Within ML-r2SCAN with HSE06's shift, amorphous Si27Te52Se21 (remark: a learned potential made the glass; this method failed a lab check) is found to have an estimated optical band gap (Tauc) of 1.19 eV.
O14 Rb3 V5 [P31m] was studied in ML-r2SCAN, where its static k value equals 16.3.